Estimates from a network trained on simulations for real and hypothetical materials (not simulated directly):

With ML-r2SCAN with HSE06 band edges, we obtain for SiGe(110) covered by Zr3Si2 (remark: this method failed a lab check) a Schottky barrier to the conduction band of 0.5 eV.

Calculations on CdSe(000-1) covered by ScB12 with ML-r2SCAN with HSE06 band edges (remark: this method failed a lab check) yield a Schottky barrier to the conduction band of -0.1 eV.

With ML-r2SCAN with HSE06 band edges, we obtain for Zr5Ge3 on GaAs(001) (remark: this method failed a lab check) a Schottky barrier to the conduction band of 0.6 eV.

Calculations on β-Ga2O3(100) covered by PtSn4 with ML-r2SCAN with HSE06 band edges (remark: this method failed a lab check) yield a Schottky barrier to the conduction band of 0.7 eV.

With ML-r2SCAN with HSE06 band edges, we obtain for Ge(001) covered by BaSi (remark: this method failed a lab check) a Schottky barrier to the conduction band of 0.5 eV.

With ML-r2SCAN with HSE06 band edges, we obtain for ZnO(0001) covered by NbPt2 (remark: this method failed a lab check) a Schottky barrier to the conduction band of -0.7 eV.

Calculations on HfRh3 on Si(110), with segregated Pt with ML-r2SCAN with HSE06 band edges (remark: this method failed a lab check) yield a Schottky barrier to the conduction band of 0.7 eV.

With ML-r2SCAN with HSE06 band edges, we obtain for Si(001) covered by Hf5Si3, with segregated Er (remark: this method failed a lab check; 4f levels left out) a Schottky barrier to the conduction band of 0.2 eV.

With ML-r2SCAN with HSE06 band edges, we obtain for 6H-SiC(0001) covered by TaPt3 (remark: this method failed a lab check) a Schottky barrier to the conduction band of 1.5 eV.

Calculations on Y3Si5 on SiGe(001) with ML-r2SCAN with HSE06 band edges (remark: this method failed a lab check) yield a Schottky barrier to the conduction band of 0.4 eV.

With ML-r2SCAN with HSE06 band edges, we obtain for ZnSe(110) covered by Rh2Si (remark: this method failed a lab check) a Schottky barrier to the conduction band of 1.0 eV.

With ML-r2SCAN with HSE06 band edges, we obtain for Si(110) covered by ScB12, with segregated Se (remark: this method failed a lab check) a Schottky barrier to the conduction band of 0.3 eV.